Approximate values from a learned model for possibly hypothetical materials

Crystal & Space group & Method & Result \\
\hline
1L MoS₂ contacted by VN(100) & - & ML-r2SCAN+rVV10 & unrelaxed separation energy per unit area 0.68 J/m2 \\
Mg2ZnTiO5 & Ima2 & ML-HSE06, on the structure from r2SCAN+U & electronic contribution to the dielectric constant 3.77 \\